formula & symmetry & system & functional & remark & result \\
\hline
Sc2Pt5Ga & Pbam & Pt and Sc on each other's sites, charge: 0 & ML-r²SCAN & - & formation energy of a pair of neighbouring anti-site defects 2.35 eV \\
Sr2La4InSi2Pd3 & P2_1/m & - & ML-r²SCAN & - & Drude plasma frequency 1.76 eV \\
NiB4O7(100) & P2_1/m & from the bulk band edges & ML-r2SCAN+U & - & valence band maximum below the vacuum level 8.78 eV \\
Hf2Cu2SnSiAs2 & P-4m2 & - & ML-r²SCAN & - & bulk modulus 125 GPa \\
Zn0.3125Cd0.6875Se/GaP on In0.25Al0.75As(001) & - & - & ML-HSE06 with spin–orbit coupling & this method failed a lab check & VBM of Zn0.3125Cd0.6875Se relative to GaP -0.53 eV \\
V3Sb (100) (Pm-3n)/Na2S (110) (Fm-3m) interface, fit 3 & - & - & ML-r2SCAN+rVV10 with HSE06 band edges & this method failed a lab check & n-type Schottky barrier height 0.45 eV \\
a-SiNbMgOxNy (Si:Nb:Mg = 80:11:9, O:N = 67:33) & - & - & ML-r2SCAN+rVV10 & a learned potential made the glass & volumetric mass density 2.98 g/cm³ \\
Sr2Cl3F13 & P-1 & - & ML-PBE0 & without LO-TO splitting & ω_max(Γ) 676 cm^-1 \\